Estimates for ideal, clean interfaces

Compound  Method  Remark  Work of separation [J/m²]
I-42d ZnSnP2(110) on Pm-3m KMgH3(110)  surrogate r2SCAN+rVV10  -  1.09
Ag(111) on HfO2(110) (polar orthorhombic hafnia structure)  surrogate r2SCAN+rVV10  this method failed a lab check: a work of adhesion's change between two substrates  1
HfH2(112) deposited on Ca(111)  surrogate r2SCAN+rVV10  -  1.58
Li(110) deposited on AlInN2(010) [wurtzite (10-10)]  surrogate r2SCAN+rVV10  this method failed a lab check: work of separation  2.09
Co(0001) coating on CeO2(110)  surrogate r2SCAN+rVV10  this method failed a lab check: a work of adhesion's change between two substrates  1.61
PdHg(111) deposited on Cr5B3(001)  surrogate r2SCAN+rVV10  -  3.51
NaO(10-10) deposited on OsAl2(101)  surrogate r2SCAN+rVV10  -  2.25
P63/mmc ZrNi3(0001) on Cmce Ba2PdF6(100)  surrogate r2SCAN+rVV10  this method failed a lab check: work of separation  1.6
Ge(100) deposited on Ba3P4(110)  surrogate r2SCAN+rVV10  -  1.25
I4/mmm NbPd3(001) on Fd-3m YIr2(111)  surrogate r2SCAN+rVV10  -  4.09
YPt2(110) deposited on Cr3C(011)  surrogate r2SCAN+rVV10  -  4.11
Cu3Sn(021) deposited on SrPd5(10-10)  surrogate r2SCAN+rVV10  -  3.11